La8Cu2Ag (C2/m) was studied in ML-r2SCAN, where its 650 nm reflectance equals 68.7 %.

Within ML-r2SCAN, Sr3Pd8Ag (R3m) is found to have a solar energy absorption of an opaque layer of 41.9 %.

Within ML-r2SCAN, Ti2Pt9Sb (P4/mmm) is found to have a λ × ρ_0 of 26.2 ×10⁻¹⁶ Ω m².

Within ML-r²SCAN+U, Ca5Mn3Co2O10 (Pmmn) is found to have an average volume per atom of 12.1 A^3/atom.

Within ML-r2SCAN, Sc5Au4In (P4/mmm) is found to have an imaginary relative permittivity (2nk) at 633 nm of 9.8.

Within ML-r2SCAN, Gd2SnO5 (Cmcm) (at T = 300 K) is found to have a lattice thermal conductivity of 9.5 W/(m·K).

Na3Al8Ge7H21C7O24 (P-1) was studied in ML-r2SCAN, where its F_vib(100 K) equals 147.7 meV/atom.

Within ML-r2SCAN, LaNi3MoPt7 (I-42m) is found to have an unscreened free-electron (Drude) plasma energy of 2.89 eV.

hexagonal Zn(0001) on cubic CoSi(100) was studied in ML-r²SCAN+rVV10, where its contact potential difference Φ(Zn) − Φ(CoSi) equals -0.39 eV.

I4/mmm In(001) on Fm-3m Cs2TeCl6(111) was studied in ML-r²SCAN+rVV10, where its minimum distance across the interface d_min equals 3.24 Å.

Within ML-r2SCAN, Li8VNb7O24 (R3) is found to have a square of the largest thickness-shear coupling factor k of 49.3 %.

Within ML-r2SCAN, Pd7Co2Te2 (Imm2) is found to have an atomisation energy per atom of 3.97 eV atom⁻¹.